Surrogate-model predictions

| formula | theory | remark | work of separation [J/m²] |
|---|---|---|---|
| PbF2(111) [Fm-3m] with a CaMg2N2(0001) [P-3m1] overlayer | ML-predicted r2SCAN+rVV10 | - | 0.79 |
| Li2CeP2(0001) [P-3m1] with a PdTe2(0001) [P-3m1] overlayer | ML-predicted r2SCAN+rVV10 | this method failed a lab check: work of separation | 0.66 |
| Pmc21 AlGaN2(010) [wurtzite (10-10)] on R-3m B6P(01-12) | ML-predicted r2SCAN+rVV10 | - | 3.49 |
| Pnma IrGe(001) on I222 Ag2BaSnS4(010) | ML-predicted r2SCAN+rVV10 | this method failed a lab check: work of separation | 1.04 |
| K(111) [Im-3m] with a Ta2Ni(211) [I4/mcm] overlayer | ML-predicted r2SCAN+rVV10 | - | 1.13 |
| TiAl(101) on Mo2C(111) (ζ-Fe2N structure) | ML-predicted r2SCAN+rVV10 | this method has passed no lab check, and failed one on pairs that react | 3.78 |
| P-31m CdAs2O6(10-10) on P42/mnm ZnF2(100) | ML-predicted r2SCAN+rVV10 | - | 0.23 |
| TbMg(111) [Pm-3m] with a NbPd3(112) [I4/mmm] overlayer | ML-predicted r2SCAN+rVV10 | - | 3.07 |
| KBr(110) covered by Li(110) | ML-predicted r2SCAN+rVV10 | this method failed a lab check: a work of adhesion's change between two substrates | 0.36 |
| TiO2(110) [P4_2/mnm] with a SrSn(010) [Cmcm] overlayer | ML-predicted r2SCAN+rVV10 | this method failed a lab check: work of separation | 1.14 |
| Ag3AsS3(11-20) [R3c] with a Pt(110) [Fm-3m] overlayer | ML-predicted r2SCAN+rVV10 | this method failed a lab check: work of separation | 2.14 |
| Au(100) [Fm-3m] with a Ti5Se4(110) [I4/m] overlayer | ML-predicted r2SCAN+rVV10 | - | 1.45 |
| P-6m2 WC(10-11) on Aem2 Ta3S2(010) | ML-predicted r2SCAN+rVV10 | - | 1.73 |
| La2TiO5(100) [Pnma] with a Sc2Se3(001) [Fddd] overlayer | ML-predicted r2SCAN+rVV10 | - | 1.87 |
| LuMg(111) [Pm-3m] with a Ti3SiC2(0001) [P6_3/mmc] overlayer | ML-predicted r2SCAN+rVV10 | - | 4.12 |
| β-silicon nitride-structured Si3N4(10−10) covered by Co(0001) | ML-predicted r2SCAN+rVV10 | this method failed its lab check | 2.56 |
| MgV2O6(001) [C2/m] with a MoP(0001) [P-6m2] overlayer | ML-predicted r2SCAN+rVV10 | this method failed a lab check: work of separation | 2.09 |
| Pm-3m NdZn(100) on P6/mmm YB2(10-11) | ML-predicted r2SCAN+rVV10 | - | 2.41 |
| BAs(110) [F-43m] with a NbAu2(11-20) [P6/mmm] overlayer | ML-predicted r2SCAN+rVV10 | this method failed a lab check: work of separation | 2.43 |
| Li(110) [Im-3m] with a Mo3Al2C(110) [P4_132] overlayer | ML-predicted r2SCAN+rVV10 | - | 2.44 |
| Cs2S(100) [Pnma] with a Ta2Te3(20-1) [C2/m] overlayer | ML-predicted r2SCAN+rVV10 | this method failed a lab check: work of separation | 0.38 |
| Fm-3m Ac(110) on I4mm Pb2ZrTiO6(100) [perovskite (110)] | ML-predicted r2SCAN+rVV10 | this method failed a lab check: work of separation | 2.76 |
| BN(0001) [P6_3/mmc] with a MoO2(100) [P4_2/mnm] overlayer | ML-predicted r2SCAN+rVV10 | this method failed a lab check: work of separation | 0.43 |
| Si(100) [Fd-3m] with a V3B4(110) [Immm] overlayer | ML-predicted r2SCAN+rVV10 | this method failed a lab check: work of separation | 2.69 |